Surrogate-model predictions

| Formula | Functional | Interfacial work of separation [J m⁻²] |
|---|---|---|
| Cmcm ZrTe5(021) on P6/mmm NbB2(0001) | ML-predicted r2SCAN+rVV10 | 2.4 |
| Cmcm Pd3Te2(010) on Fm-3m Co2FeAl(100) | ML-predicted r2SCAN+rVV10 | 3.4 |